{"formula": "CuMn2AlSe4", "sg": "I-42m", "xc": "ML-DFT-r2SCAN", "formation energy [eV/atom]": -0.84}
{"formula": "Li2BaCa2Si2", "sg": "R-3m", "xc": "ML-rev-vdW-DF2", "formation energy [eV/atom]": -0.39}